Estimated by a model fitted to DFT

Within estimated r2SCAN+rVV10, CuAu-I-type MnPt (101) on top of rhombohedral Ti₂O₃ (11-20) is found to have an interface separation energy of 2.3 J/m². I4/mmm Gd2BiO2(101) on R-3m Sb2Te3(0001) was studied in estimated r2SCAN+rVV10 (remark: this method failed a lab check: work of separation), where its interface separation energy equals 0.6 J/m². D03 Fe₃Si (111) on top of cubic Mo₃Si (100) was studied in estimated r2SCAN+rVV10, where its interface separation energy equals 4.7 J/m². Within estimated r2SCAN+rVV10, cubic LiBr (110) on top of cubic CeO₂ (110) is found to have an interface separation energy of 1 J/m². rhombohedral Ti₂O₃ (0001) on top of B2 TmTl (100) was studied in estimated r2SCAN+rVV10, where its interface separation energy equals 2.9 J/m². L12 ThRh₃ (100) on top of hexagonal TiB₂ (10-11) was studied in estimated r2SCAN+rVV10, where its interface separation energy equals 5.1 J/m². hexagonal NbB₂ (10-11) on top of tetragonal Ca₄Sb₂O (001) was studied in estimated r2SCAN+rVV10 (remark: this method failed a lab check: work of separation), where its interface separation energy equals 1.1 J/m². Within estimated r2SCAN+rVV10, Fm-3m NdSb(100) on Fm-3m K2Se(110) (remark: this method failed a lab check: work of separation) is found to have an interface separation energy of 0.5 J/m². R3m KBrO3(11-20) on Fm-3m LiF(100) was studied in estimated r2SCAN+rVV10, where its interface separation energy equals 0.3 J/m². Within estimated r2SCAN+rVV10, hexagonal Ti₂AlC (0001) on top of face-centered cubic Pd (100) is found to have an interface separation energy of 5.7 J/m². Within estimated r2SCAN+rVV10, body-centered cubic Li (100) on top of cubic BP (100) (remark: this method failed a lab check: work of separation) is found to have an interface separation energy of 2.8 J/m². Within estimated r2SCAN+rVV10, an Al₃Sc (111) coating on Ti-terminated CaTiO₃ (010) (orthorhombic perovskite type) (remark: this method failed a lab check: a work of adhesion's change between two substrates) is found to have a work of interfacial separation per unit area of 1.6 J/m². Within estimated r2SCAN+rVV10, monoclinic TiO (201) on top of tetragonal BaTiO₃ (110) (remark: this method failed a lab check: work of separation) is found to have an interface separation energy of 2.2 J/m². Within estimated r2SCAN+rVV10, orthorhombic Ru₄Si₃ (001) on top of trigonal Ti₂O (0001) is found to have an interface separation energy of 5.2 J/m². pyrite-type PdAs₂ (110) on top of tetragonal Mo₃B₂ (201) was studied in estimated r2SCAN+rVV10, where its interface separation energy equals 3 J/m². Within estimated r2SCAN+rVV10, F-43m InP(110) on R-3 BaSnF6(11-20) is found to have an interface separation energy of 0.3 J/m².